Surrogate-model predictions

{"formula": "Fm-3m Ni(110) on R-3 Mo3Te4(10-11)", "xc": "surrogate r²SCAN+rVV10", "work of separation [J m-2]": 1.9}
{"formula": "Cu6Sn5(001) covered by Tm(10-10)", "xc": "surrogate r²SCAN+rVV10", "work of separation [J m-2]": 2.93}
{"formula": "Ca2Nb2O7(110) covered by cubic GeTe(110)", "xc": "surrogate r²SCAN+rVV10", "work of separation [J m-2]": 0.44}
{"formula": "GeSe(100) covered by ZnCO3(10-14)", "xc": "surrogate r²SCAN+rVV10", "work of separation [J m-2]": 0.37}